Compound  Space group  Method  Intensity of the strongest IR band [km/mol]
AgTi4(PO4)6  P-1  ML-r2SCAN and HSE06  8628
Cr2O7Rb2  C2/c  ML-r2SCAN  1302
Ba7F18Ga6Mn  P2_1  ML-r2SCAN+U and HSE06  887
CuO8P2V  C2/m  ML-r2SCAN+U and HSE06  3996
Ca3S8Sr5  R-3m  ML-r2SCAN+rVV10 and r2SCAN  1670
SnSr2  P-31m  ML-r2SCAN  204
Ca4Cr3In2O26Ru4  P-1  ML-r2SCAN  5438
As2CuO7V  Pmma  ML-r2SCAN and HSE06  1461
BiHo3MgS10Tb2  Cmc2_1  ML-r2SCAN  1328
BiF6O  R-3  ML-r2SCAN and HSE06  775
CoH8Mg2Na2  Pbam  ML-r2SCAN  2481
CeO9Rb3U2  C2/m  ML-r2SCAN+U and PBEsol+U  4757
HfMnO6Sn  P4_2nm  ML-r2SCAN+U and HSE06  2991
Cl4OW  I4  ML-r2SCAN+rVV10 and r2SCAN  1875
B2Ge2O8Sr  Pnma  ML-r2SCAN  1661
HfO12Sn3W2  Pmmn  ML-r2SCAN  4229
CaPt(PO4)2  C2/c  ML-r2SCAN  2624
BaS3Se  Pna2_1  ML-r2SCAN+rVV10 and r2SCAN  247
Cs2IrK2O4  C2/m  ML-r2SCAN and HSE06  1321
Co6S14Zn3Zr  P2_1/c  ML-r2SCAN+rVV10 and r2SCAN  377
Al4As2O9  Pbam  ML-r2SCAN  1950
AgScSe2SrTe  Cmcm  ML-r2SCAN+rVV10 and r2SCAN  655
LaLu7O12  I2_12_12_1  ML-r2SCAN  2250
BaIrO6Te  P-6c2  ML-r2SCAN  2513
La2NaO6Os  P2/c  ML-r2SCAN and HSE06  1166
Cs4Se9Sn3Zn  R3  ML-r2SCAN+rVV10 and r2SCAN  430
As2CuO7Sr  P2_1/c  ML-r2SCAN and HSE06  765
CuO7P2Sr  C2  ML-r2SCAN+U and HSE06  1950
Ag(SbF6)2  C2/c  ML-r2SCAN+rVV10 and HSE06  496
H2O6PbSe2  P-1  ML-r2SCAN+rVV10 and r2SCAN  3547
Na8O18Si7  R-3m  ML-r2SCAN  5347
Na2PbSe2  Pbcn  ML-r2SCAN  209